Surrogate-model predictions

hexagonal titanium(10-11) deposited on orthorhombic calcium orthostannate (010) / ML-predicted r2SCAN+rVV10 (remark: this method failed a lab check: work of separation) / work of separation: 5 J/m²
hexagonal titanium(10-11) deposited on B2 YAg(110) / ML-predicted r2SCAN+rVV10 / work of separation: 2.8 J/m²
antifluorite diiridium phosphide (100) deposited on tetragonal copper zinc germanium selenide (001) / ML-predicted r2SCAN+rVV10 (remark: this method failed a lab check: work of separation) / work of separation: 1.9 J/m²
hexagonal palladium monotelluride (0001) deposited on tetragonal magnesium fluoride (100) / ML-predicted r2SCAN+rVV10 (remark: this method failed a lab check: work of separation) / work of separation: 0.2 J/m²
cubic cobalt monosilicide (111) deposited on hexagonal LiPd(10-10) / ML-predicted r2SCAN+rVV10 / work of separation: 3.3 J/m²
Fm-3m LaSe(100) on P42/mnm RuO2(100) / ML-predicted r2SCAN+rVV10 / work of separation: 3.2 J/m²
fcc gold(111) deposited on hexagonal nickel antimonide (10-10) / ML-predicted r2SCAN+rVV10 / work of separation: 1.6 J/m²
AlB2-type yttrium disilicide (10-10) deposited on trigonal MgBe2N2(10-11) / ML-predicted r2SCAN+rVV10 (remark: this method failed a lab check: work of separation) / work of separation: 0.7 J/m²
Pm-3m NbO(100) on P63/mmc Sc2O2S(0001) / ML-predicted r2SCAN+rVV10 (remark: this method failed a lab check: work of separation) / work of separation: 2.3 J/m²
cubic YMg(110) deposited on hexagonal zirconium(10-10) / ML-predicted r2SCAN+rVV10 / work of separation: 2.5 J/m²
tetragonal Bi2OS2(001) deposited on titanium dioxide (100) [P4_2/mnm] / ML-predicted r2SCAN+rVV10 / work of separation: 0.4 J/m²
cubic NbRuSb(110) deposited on orthorhombic zinc orthostannate (010) [spinel (110)] / ML-predicted r2SCAN+rVV10 / work of separation: 2.9 J/m²
nickel(111)/bismuth oxide (010) (bismite structure) / ML-predicted r2SCAN+rVV10 (remark: this method failed a lab check: a work of adhesion's change between two substrates) / work of separation: 1.3 J/m²
Fm-3m BaF2(111) on Fd-3m Si(100) / ML-predicted r2SCAN+rVV10 / work of separation: 0.9 J/m²
cubic AuZn(100) deposited on tetragonal praseodymium oxybromide (001) / ML-predicted r2SCAN+rVV10 (remark: this method failed a lab check: work of separation) / work of separation: 0.3 J/m²
Ni(001) on CdF2(111) (fluorite structure) / ML-predicted r2SCAN+rVV10 (remark: this method failed a lab check: a work of adhesion's change between two substrates) / work of separation: 1 J/m²
rock-salt thorium monophosphide (100) deposited on monoclinic CuAl(11-2) / ML-predicted r2SCAN+rVV10 / work of separation: 1.8 J/m²
hexagonal hafnium diboride (11-20) deposited on orthorhombic hafnium monosilicide (001) / ML-predicted r2SCAN+rVV10 / work of separation: 3.2 J/m²
cubic TmAu(111) deposited on tetragonal barium calcium tungstate (110) / ML-predicted r2SCAN+rVV10 (remark: this method failed a lab check: work of separation) / work of separation: 2.1 J/m²
trigonal SrMg2N2(0001) deposited on trigonal magnesium iodide (0001) / ML-predicted r2SCAN+rVV10 / work of separation: 0.2 J/m²
Fm-3m Au(110) on I41/amd Mo2N(100) / ML-predicted r2SCAN+rVV10 / work of separation: 2.7 J/m²
tetragonal tungsten disilicide (110) deposited on hexagonal thulium(0001) / ML-predicted r2SCAN+rVV10 / work of separation: 3.7 J/m²
cubic rhodium silicide (100) deposited on orthorhombic rubidium trisulfide (010) / ML-predicted r2SCAN+rVV10 (remark: this method failed a lab check: work of separation) / work of separation: 1 J/m²
trigonal CaCd2Sb2(01-11) deposited on α-Mg3Sb2(10-11) / ML-predicted r2SCAN+rVV10 / work of separation: 0.6 J/m²
Pnma Pt3Ge2(100) on P-31m SrSb2O6(10-11) / ML-predicted r2SCAN+rVV10 (remark: this method failed a lab check: work of separation) / work of separation: 1.3 J/m²
fcc copper(111) deposited on marcasite-type osmium diantimonide (010) / ML-predicted r2SCAN+rVV10 (remark: this method failed a lab check: work of separation) / work of separation: 1.9 J/m²
Ima2 Sr2In2O5(100) on Pnma LaAsTe(101) / ML-predicted r2SCAN+rVV10 / work of separation: 1.4 J/m²
rhodium(001)/BaO-terminated barium titanate (001) (cubic perovskite structure) / ML-predicted r2SCAN+rVV10 (remark: this method failed a lab check: a work of adhesion's change between two substrates) / work of separation: 0.9 J/m²
hexagonal LaGa2(0001) deposited on cubic PdCu3(100) / ML-predicted r2SCAN+rVV10 / work of separation: 3.1 J/m²
Fm-3m TaN(100) on Pnma SrTa2O6(100) / ML-predicted r2SCAN+rVV10 (remark: this method failed a lab check: work of separation) / work of separation: 1.4 J/m²
rock-salt thorium monophosphide (100) deposited on antifluorite potassium telluride (110) / ML-predicted r2SCAN+rVV10 (remark: this method failed a lab check: work of separation) / work of separation: 0.5 J/m²
cubic YPd3(111) deposited on hexagonal zirconium(0001) / ML-predicted r2SCAN+rVV10 / work of separation: 3.6 J/m²